## N4P2F12 (P-1, no. 2), (001) slab
ML-r2SCAN+rVV10 results
surface formation energy: 0.12 J/m²

## Zr2BaSb (P42/mmc, no. 131), (001) slab
ML-r2SCAN+rVV10 results
surface formation energy: 0.38 J/m²

## Hf2(BO4)(PO4) (I-4m2), (100) surface
ML-r2SCAN meta-GGA results
surface formation energy: 0.89 J/m²

## Zr6Ta3BeAlIn5 (P21/m), (101) surface
ML-r2SCAN meta-GGA results
surface formation energy: 1.79 J/m²

## Nb(PH3)2(CH4)F4·H2O (P1, no. 1), (001) slab
ML-r2SCAN+rVV10 results
surface formation energy: 0.11 J/m²

## Sr29La2O32 (C2/m), (22-1) surface
ML-r2SCAN meta-GGA results
surface formation energy: 0.65 J/m²

## FrAsS3 (Immm, no. 71), (001) slab
ML-r2SCAN+rVV10 results
surface formation energy: 0.20 J/m²

## Sr3CuNi4S8O32 (P-1, no. 2), (01-1) slab
ML-r2SCAN+U results
surface formation energy: 0.52 J/m²

## ordered Hg0.5Zn0.5Te (Pna21, no. 33), (310) slab
ML-r2SCAN+rVV10 results
surface formation energy: 0.30 J/m²

## AcSiSe3 (P21/c, no. 14), (011) slab
ML-r2SCAN+rVV10 results
surface formation energy: 0.51 J/m²

## Na3Sb (R-3, no. 148), (2-1-13) slab
ML-r2SCAN meta-GGA results
surface formation energy: 0.36 J/m²

## AuInTe2 (I-42d), (101) surface
ML-r2SCAN meta-GGA results
surface formation energy: 0.21 J/m²

## Mg8Te6SO (P21, no. 4), (111) slab
ML-r2SCAN+rVV10 results
surface formation energy: 0.49 J/m²

## Si6AsN4 (P-3), (0001) surface
ML-r2SCAN meta-GGA results
surface formation energy: 0.07 J/m²

## HfCaN2 (Pna21, no. 33), (120) slab
ML-r2SCAN meta-GGA results
surface formation energy: 1.65 J/m²

## Pt13Co3 (P4/mmm, no. 123), (100) slab
ML-DFT (PBEsol) results
surface formation energy: 2.28 J/m²

## Ir7Ni4Cu (Pmmm, no. 47), (011) slab
ML-r2SCAN+rVV10 results
surface formation energy: 2.75 J/m²

## NaNBi (Pnma, no. 62), (101) slab
ML-r2SCAN+rVV10 results
surface formation energy: 0.34 J/m²

## Gd4PbO8 (C2/m, no. 12), (001) slab
ML-r2SCAN meta-GGA results
surface formation energy: 0.93 J/m²

## LiAg15Al16Se8S24 (P1), (001) surface
ML-r2SCAN meta-GGA results
surface formation energy: 0.52 J/m²

## LaBaLiS3 (Pnma, no. 62), (100) slab
ML-r2SCAN meta-GGA results
surface formation energy: 0.61 J/m²

## TaO5P (P4/n, no. 85), (110) slab
ML-r2SCAN meta-GGA results
surface formation energy: 0.99 J/m²

## K2Ga2Se7 (C2/c), (10-1) surface
ML-r2SCAN meta-GGA results
surface formation energy: 0.15 J/m²

## Ta4Ca5O15 (P1, no. 1), (011) slab
ML-r2SCAN meta-GGA results
surface formation energy: 1.20 J/m²